ML estimates for materials that may not exist (not first-principles results)

* Zn3AsTe2 [P1], Zn on Te's site: ML-r2SCAN+rVV10 with HSE06 band edges (remark: further charges may be stable) (+/0) defect level above the top of the valence band 0.62 eV
* Fm-3m KCl(110) on C2 BaTi2O5(001): ML-r2SCAN+rVV10 with HSE06 band edges barrier height for holes going from KCl to BaTi2O5 -1.25 eV
* Pt3Sn(111) bonded to N-ended Ta2N(0001): ML-r2SCAN+rVV10 (remark: this method failed a lab check) separation work 1.71 J/m²
* Gd1 Mn1 O6 Sc1 Ti1 [P2_1]: ML-HSE06, on the structure from r2SCAN high-frequency dielectric constant (HSE06) 4.82
* Fdd2 Sr3P4(110) on R-3m Ba3As2O8(0001): ML-r2SCAN+rVV10 with HSE06 band edges barrier height for holes going from Sr3P4 to Ba3As2O8 3.77 eV
* B4 Mg1 Nd1 [F-43m], (210) facet: ML-r2SCAN surface energy γ 1.59 J/m²
* C8H18N4O3 [C2/c]: ML-DD-RSH-CAM with spin-orbit coupling predicted band-gap energy 8.77 eV
* F24 In3 Li2 Na1 Rh4 [R-3]: ML-r2SCAN ΔEf -2.37 eV atom⁻¹
* Nb2GaC (niobium gallium carbide) [P6_3/mmc], (11-20) facet: ML-RPBE E_ads(H) from RPBE -0.72 eV
* Mn2ZnAs2 [Ibam], Li on Zn's site: ML-HSE06 (remark: further charges may be stable) (0/-) defect level above the top of the valence band 0.06 eV
* Er1 P1 Pd2 [Pnma], (101) facet: ML-r2SCAN workfunction 3.28 eV
* amorphous B46Hf34Zr20 oxynitride with 50% N: ML-r2SCAN with HSE06's shift (remark: a learned potential made the glass; this method failed a lab check) predicted Tauc optical gap 3.53 eV